Surrogate-model predictions for known or invented materials (not simulated directly):

We ran ML-r2SCAN with HSE06 band edges on Fe vacancy in Ba4NaFeO6 [Cmcm] (in the growth that favours it most) (remark: further charges may be stable) and found that its charge-state +2 formation energy (E_F at the VB maximum) is 0.50 eV. We ran ML-r2SCAN with HSE06 band edges on interstitial Zr in Bi2(SeO4)3 [P21/c] (in the growth that favours it most) (remark: further charges may be stable) and found that its charge-state +2 formation energy (E_F at the VB maximum) is -0.28 eV. We ran ML-r2SCAN with HSE06 band edges on Mg vacancy in BaCa2MgSi2O8 [P-3m1] (in the growth that favours it most) (remark: further charges may be stable) and found that its charge-state +2 formation energy (E_F at the VB maximum) is 3.45 eV. When substitutional vanadium on the Sr site in SrZr4(AsO4)6 [R-3, #148] (Δμ at the growth limit of lowest defect ΔH_f) is calculated with ML-r2SCAN with HSE06 band edges (remark: further charges may be stable), the charge-state +2 formation energy (E_F at the VB maximum) is -3.13 eV.